Machine-learning estimates, not calculations

With surrogate HSE06, we obtain for F on the N site adjacent to an interstitial Be atom in sinoite (Si2N2O) (remark: shallow levels aren't counted) a (+4/+2) thermodynamic transition level above the valence band edge of 1.32 eV. With surrogate HSE06, we obtain for In on Ga's site next to interstitial C in zinc-blende GaSb (space group F-43m) a complex binding energy (In(Ga)^{0} + C(i)^{-2} → (In(Ga)-C(i))^{-2}, energy released on pairing) of 0.13 eV.